Neural-network predictions (not calculations).

With ML-r2SCAN with HSE06 band edges, we obtain for the In self-interstitial (In_i) in LaInO3 (P63cm, hexagonal) (growth conditions most conducive to defect formation) (remark: further charges may be stable) a formation energy with Fermi level in mid gap of 1.06 eV.
With ML-DFT (r2SCAN), we obtain for Au in Ni at 700 K a free energy of segregation to grain boundaries of -0.60 eV.
With an ML model of a dielectric-dependent hybrid + spin-orbit coupling, we obtain for the LaAl0.75Y0.25O3–PbSnO3 heterointerface, strained to SrZrO3 (001) (remark: this method failed a lab check) an electron barrier from the first layer into the second of -2.51 eV.
With ML-DFT (r2SCAN), we obtain for Ti4Bi3Se (Cmmm, orthorhombic) a resistivity at 300 K of 85 μΩ cm.
With ML-DFT (r2SCAN), we obtain for amorphous Al51As49 oxynitride with 12% N (remark: a learned potential made the glass) a predicted gap with tail states of 3.09 eV.
Calculations on NaZn2 (P6/mmm, hexagonal) with ML-r2SCAN+rVV10 yield a shear modulus of 20.2 GPa.
With ML-r2SCAN+rVV10, we obtain for Cd5P2I4 (C222, orthorhombic) an electron effective mass of 0.190 m_e.
Calculations on CaSc2Cu4Si4 (Immm, orthorhombic) with ML-DFT (r2SCAN) yield a plasma frequency of 3.21 eV.
Calculations on PbLa2O4 (P1, triclinic) with ML-r2SCAN+U yield a hole mass of 3.00 m_e.
Calculations on the SrHf0.75Ti0.25O3–Ba0.5Sr0.5TiO3 heterointerface, strained to NdGaO3 (001) with an ML model of a dielectric-dependent hybrid + spin-orbit coupling (remark: this method failed a lab check) yield an electron barrier from the first layer into the second of -1.06 eV.
Calculations on a N-on-S substitution (N_S) in Ag2Ga2OS3 (C2, monoclinic) with ML-hybrid DFT (HSE06) (remark: further charges may be stable) yield a transition level above valence band (0/-1) of 0.67 eV.
With ML-DFT (r2SCAN), we obtain for a (001)-oriented surface of Y3InC2 (Cmcm, orthorhombic) a work function of 3.43 eV.
With ML-r2SCAN+U and HSE06, we obtain for Mn5SiAg2H6S2F8 (P21/c, monoclinic) a static dielectric constant of 9.3.
Calculations on Mn24SnSi7O32F16 (Cm, monoclinic) with ML-hybrid DFT (HSE06) yield a predicted band gap of 3.55 eV.
With ML-DFT (r2SCAN), we obtain for Ag3TaS4 (Pmn21, orthorhombic) an electron effective mass of 1.24 m_e.
With ML-DFT (r2SCAN), we obtain for Gd2Si2GeBi4O15 (P1, triclinic) (remark: without LO-TO splitting) a highest zone-center phonon of 989 cm-1.